Estimated by a model fitted to DFT

| crystal | symmetry | system | method | remark | result |
|---|---|---|---|---|---|
| bixbyite indium oxide | No. 206 | complex formed by a substitutional Sb impurity at the In site and a substitutional C impurity at the O site | ML-HSE06 | - | binding energy for C_O⁴⁺ + Sb_In²⁺ ⇌ (C_O–Sb_In)⁶⁺ (positive if bound) -2.37 eV |
| zircon-type hafnium silicate | - | complex formed by a Hf vacancy and a substitutional Cd impurity at the Hf site | estimated HSE06 | - | binding energy for Cd_Hf²⁻ + V_Hf⁰ ⇌ (Cd_Hf–V_Hf)²⁻ (positive if bound) 0.37 eV |
| monoclinic InGaZnO₄ (IGZO) | No. 10 | complex formed by a substitutional Mg impurity at the In site and a substitutional B impurity at the Ga site, ordered alloy | ML-estimated HSE06 | shallow levels aren't counted | donor level (1+/0) above Ev 0.27 eV |
| low quartz (silica) | - | complex formed by a substitutional N impurity at the O site and a substitutional Li impurity at the Si site | ML-HSE06 | - | binding energy for Li_Si¹⁻ + N_O⁰ ⇌ (Li_Si–N_O)¹⁻ (positive if bound) 2.65 eV |